Learned estimates of DFT results for real and hypothetical materials (not calculations).

- amorphous Al2O3–largely disordered Hf3Mg interface, with 2 O/nm² at the interface: ML-r2SCAN (remark: a learned potential made the glass) work per unit area to separate the interface without relaxation 3.55 J/m2
- amorphous HfO2–CuIn interface: ML-r2SCAN (remark: a learned potential made the glass) work per unit area to separate the interface without relaxation 0.44 J/m2
- amorphous Al2O3–crystalline Ni3Ti interface, with 2 O/nm² at the interface: ML-r2SCAN (remark: a learned potential made the glass) work per unit area to separate the interface without relaxation 3.07 J/m2
- amorphous Al2O3–Ta3Ir interface: ML-r2SCAN (remark: a learned potential made the glass) work per unit area to separate the interface without relaxation 2.98 J/m2
- crystalline Hf3WTi4 on amorphous Al2O3 with 4.5 O/nm² between them: ML-r2SCAN (remark: a learned potential made the glass) work per unit area to separate the interface without relaxation 2.84 J/m2
- amorphous ZrO2–crystalline MoWC2 interface, with 4.5 O/nm² at the interface: ML-r2SCAN (remark: a learned potential made the glass) work per unit area to separate the interface without relaxation 3.15 J/m2
- amorphous Al2O3–largely disordered Sr interface, with 2 O/nm² at the interface: ML-r2SCAN (remark: a learned potential made the glass) work per unit area to separate the interface without relaxation 2.82 J/m2
- largely disordered PtY on amorphous Al2O3 with 4.5 O/nm² between them: ML-r2SCAN (remark: a learned potential made the glass) work per unit area to separate the interface without relaxation 3.28 J/m2
- Ta3Pt on amorphous SiO2: ML-r2SCAN (remark: a learned potential made the glass) work per unit area to separate the interface without relaxation 2.05 J/m2
- amorphous HfSiO4–crystalline Re3YC4 interface, with 4.5 O/nm² at the interface: ML-r2SCAN (remark: a learned potential made the glass) work per unit area to separate the interface without relaxation 1.87 J/m2
- amorphous Al2O3–GaTa interface: ML-r2SCAN (remark: a learned potential made the glass) work per unit area to separate the interface without relaxation 0.91 J/m2
- amorphous SiO2–Ta3Lu interface: ML-r2SCAN (remark: a learned potential made the glass) work per unit area to separate the interface without relaxation 2.86 J/m2